Estimated by a model fitted to DFT

N on As's site next to Sr on Ga's site in zinc-blende GaAs (F-43m) was studied in ML-predicted HSE06 hybrid DFT, where its binding energy of the complex (N_{As}^0 + Sr_{Ga}^1- ⇌ (N_{As}-Sr_{Ga})^1-, isolated defects minus complex) equals 0.94 eV. Sr replacing Mg paired with Li replacing Mg in periclase (MgO) was studied in ML-predicted HSE06 hybrid DFT, where its binding energy of the complex (Li_{Mg}^1- + Sr_{Mg}^0 ⇌ (Li_{Mg}-Sr_{Mg})^1-, isolated defects minus complex) equals 0.2 eV. Migration of the Se_{N}–V_{N} pair in wurtzite AlN (#186) (2+ charge state) was studied in ML-r2SCAN meta-GGA, where its migration barrier equals 4.83 eV. Within estimated HSE06 hybrid DFT, Li at an interstitial site paired with Na replacing Si in α-quartz SiO2 (#154) is found to have a binding energy of the complex (Fermi level at the valence band maximum, isolated defects minus complex) of -0.22 eV. Within ML-predicted r2SCAN meta-GGA, Se migration by the vacancy mechanism in Si (Fd-3m) (diamond-cubic, on Si's site, paired with a vacancy of Si, charge -1) is found to have a migration barrier of 1.76 eV. Within ML-HSE06 hybrid DFT, Mg on Si's site next to Te on N's site in β-Si3N4 (P63/m) (remark: shallow levels aren't counted) is found to have an E_c − ε(1-/3-) of 0.1 eV. W replacing Ge paired with As replacing Ge in α-quartz GeO2 was studied in ML-estimated HSE06 hybrid DFT (remark: shallow levels aren't counted), where its ε(2+/1+) − E_v equals 2.65 eV. Within ML-r2SCAN meta-GGA, Cd migration by the vacancy mechanism in Al2O3 (R-3c) (corundum, on Al's site, paired with a vacancy of Al, charge -4) is found to have a migration barrier of 2.49 eV. Vanadium at an interstitial site paired with Cu replacing Hf in monoclinic HfO2 (#14) was studied in estimated HSE06 hybrid DFT, where its binding energy of the complex (Cu_{Hf}^2- + vanadium_{i}^3+ ⇌ (Cu_{Hf}-vanadium_{i})^1+, isolated defects minus complex) equals 2.95 eV. Ga on O's site next to a vacancy of O in hexagonal La2O3 (P-3m1) was studied in surrogate HSE06 hybrid DFT, where its binding energy of the complex (Ga_{O}^1+ + V_{O}^2+ ⇌ (Ga_{O}-V_{O})^3+, isolated defects minus complex) equals 0.68 eV. Migration of the O_{F}–V_{F} pair in orthorhombic YF3 (#62) (2+ charge state) was studied in ML-r2SCAN meta-GGA, where its migration barrier equals 0.64 eV. Within surrogate r2SCAN meta-GGA, migration of the Zr_{Al}–V_{Al} pair in zincblende AlAs (#216) (2- charge state) is found to have a migration barrier of 1.97 eV. Na at an interstitial site paired with F at an interstitial site in 4H-SiC (#186) was studied in ML-predicted HSE06 hybrid DFT, where its binding energy of the complex (neutral pair from neutral constituents, isolated defects minus complex) equals 4 eV. Interstitial Pt diffusion in zincblende ZnSe (#216) (neutral charge state) was studied in ML-estimated HSE06 hybrid DFT, where its migration barrier equals 0.67 eV. B replacing Si paired with Al replacing Ge in zincblende SiGe (#216) (long-range-ordered alloy) was studied in ML-predicted HSE06 hybrid DFT (remark: shallow levels aren't counted), where its ε(0/2-) − E_v equals 0.17 eV. Interstitial Pd diffusion in anatase TiO2 (#141) (4+ charge state) was studied in ML-estimated r2SCAN meta-GGA, where its migration barrier equals 1.52 eV. Interstitial Ge diffusion in zincblende ZnTe (#216) (neutral charge state) was studied in estimated r2SCAN meta-GGA, where its migration barrier equals 0.56 eV. Si replacing Ga paired with Ag replacing In in monoclinic InGaZnO4 (#10) (long-range-ordered alloy) was studied in surrogate HSE06 hybrid DFT, where its binding energy of the complex (neutral pair from neutral constituents, isolated defects minus complex) equals 2.75 eV. Within ML-HSE06 hybrid DFT, H at an interstitial site paired with Re replacing Ga in monoclinic Ga2O3 (remark: shallow levels aren't counted) is found to have an ε(3+/2+) − E_v of 2.15 eV. Within ML-estimated HSE06 hybrid DFT, Co at an interstitial site paired with Zn replacing Zr in monoclinic ZrO2 (#14) (remark: shallow levels aren't counted) is found to have an ε(2-/3-) − E_v of 5.16 eV. A N interstitial paired with Ca replacing Ga in α-GaN was studied in ML-HSE06 hybrid DFT, where its binding energy of the complex (Fermi level at the valence band maximum, isolated defects minus complex) equals 1.87 eV. Mn at an interstitial site paired with C replacing In in CuAu-I ordered InGaAs2 (#115) (long-range-ordered alloy) was studied in ML-predicted HSE06 hybrid DFT, where its binding energy of the complex (Fermi level in the middle of the gap, isolated defects minus complex) equals 0.4 eV. Mo on Zn's site next to a vacancy of O in wurtzite ZnO (P63mc) was studied in estimated HSE06 hybrid DFT (remark: shallow levels aren't counted), where its ε(1+/0) − E_v equals 2.23 eV. S replacing O paired with C replacing N in sinoite (Si2N2O) was studied in ML-estimated HSE06 hybrid DFT, where its binding energy of the complex (C_{N}^1+ + S_{O}^1+ ⇌ (C_{N}-S_{O})^2+, isolated defects minus complex) equals 0.96 eV. Within ML-predicted r2SCAN meta-GGA, interstitial Fe diffusion in bixbyite In2O3 (#206) (neutral charge state) is found to have a migration barrier of 0.85 eV. W replacing B paired with Lu replacing B in h-BN was studied in ML-predicted HSE06 hybrid DFT, where its binding energy of the complex (Lu_{B}^1- + W_{B}^1- ⇌ (Lu_{B}-W_{B})^2-, isolated defects minus complex) equals 0.89 eV. Zn replacing Si paired with Sn replacing Zr in zircon-type ZrSiO4 was studied in surrogate HSE06 hybrid DFT (remark: shallow levels aren't counted), where its E_c − ε(1+/0) equals 5.93 eV. In migration by the interstitial mechanism in LaAlO3 (R-3c) (rhombohedral, charge +3) was studied in ML-predicted r2SCAN meta-GGA, where its migration barrier equals 1.25 eV. Na replacing Mo paired with As replacing Mo in 2H-MoS2 was studied in ML-predicted HSE06 hybrid DFT, where its binding energy of the complex (As_{Mo}^1+ + Na_{Mo}^1- ⇌ (As_{Mo}-Na_{Mo})^0, isolated defects minus complex) equals 1.3 eV. Within estimated HSE06 hybrid DFT, Cd replacing Zr paired with Ba replacing Hf in monoclinic HfZrO4 (#7) (long-range-ordered alloy) (remark: shallow levels aren't counted) is found to have an E_c − ε(0/1-) of 4.4 eV. O at an interstitial site paired with Ga replacing P in zincblende InP (#216) was studied in surrogate HSE06 hybrid DFT (remark: shallow levels aren't counted), where its ε(1+/0) − E_v equals 0.6 eV. Within estimated HSE06 hybrid DFT, Si replacing O paired with Si replacing O in α-SnO (remark: shallow levels aren't counted) is found to have an ε(1+/0) − E_v of 0.53 eV.